At the ML-r²SCAN+rVV10 level, amorphous Co65Si19Ca16 oxide (remark: a learned potential made the glass) shows a Young's modulus E of 82 GPa.
At the ML-r²SCAN+rVV10 level, amorphous S0.47Te0.45Hf0.08 (remark: a learned potential made the glass) shows a Young's modulus E of 20 GPa.
At the ML-r²SCAN+rVV10 level, amorphous S0.48Ag0.24Fe0.2Si0.08 (remark: a learned potential made the glass) shows a Young's modulus E of 46 GPa.
According to ML-r²SCAN+rVV10, amorphous Fe82W18 oxynitride with 31% N (remark: a learned potential made the glass) has a Young's modulus E of 98 GPa.